Output of a DFT surrogate for known or invented materials:

Calculations on interstitial Cu in ScF3 in Pm-3m with ML-hybrid DFT (HSE06) (remark: further charges may be stable) yield a (0/+) level relative to the valence band maximum of 7.4 eV.
Calculations on a native P interstitial (P_i) in Sr7GeP6 in Pbcn with ML-hybrid DFT (HSE06) (remark: further charges may be stable) yield a (0/+) level relative to the valence band maximum of 0.6 eV.